Formula	Space group	Case	Functional	Result
Pb₂MnWO₆	C2/c, no. 15	temperature: 300	ML-DFT-r2SCAN	Tr(κL)/3 of the isotopically pure material at room temperature (BTE, r2SCAN functional) 1.41 W m-1 K-1
SrCdZn₂S₄	I4̄2m, no. 121	temp. 300 K	ML-DFT-r2SCAN	lattice thermal conductivity without isotope scattering 2.52 W m-1 K-1
Cd₃BeS₄	Pmn2₁, no. 31	temperature: 300	ML-DFT-r2SCAN	Tr(κL)/3 of the isotopically pure material at room temperature (BTE, r2SCAN functional) 6.0 W m-1 K-1
BaZnSb₂	P2₁/c, no. 14	-	ML-DFT-r2SCAN	Tr(κL)/3 of the isotopically pure material at room temperature (BTE, r2SCAN functional) 1.25 W m-1 K-1
Rb₂NaAlO₃	P1̄, no. 2	temp. 300 K	ML-DFT-r2SCAN	lattice thermal conductivity without isotope scattering 1.47 W m-1 K-1
Lu2SnS4	P41212	at 300 K	ML-r2SCAN+rVV10	lattice thermal conductivity without isotope scattering 1.35 W m-1 K-1
HgIn₂S₄	I4̄, no. 82	-	ML-r2SCAN+rVV10	Tr(κL)/3 of the isotopically pure material at room temperature (BTE, r2SCAN functional) 1.74 W m-1 K-1
Sr₄Sb₂O	P4₂/n, no. 86	-	ML-r2SCAN+rVV10	Tr(κL)/3 of the isotopically pure material at room temperature (BTE, r2SCAN functional) 1.62 W m-1 K-1